Estimated by a model fitted to DFT

When vacancy-mediated As_Si (V_Si partner) in charge state +2 in SiC (space group P63mc) (4H) is calculated with ML-estimated HSE06, the migration barrier is 6.5 eV.
We ran ML-predicted HSE06 on W on the Hf sublattice paired with one Mg atom in place of a host Hf atom at nearest-neighbour distance in polar orthorhombic HfO2 and found that its neutral-state association energy is 5.14 eV.